Q: What does ML-r2SCAN give for neutral V_Te in orthorhombic BaSrTi2Te2O12 (space group Cmcm, orthorhombic) (Te-rich)?
A: The E_f is 9.52 eV.

Q: What does ML-r2SCAN give for neutral V_Ca in trigonal Ca4Sr3Cu2Hg3As8 (space group P3m1, trigonal) (Ca-rich)?
A: The E_f is 4.30 eV.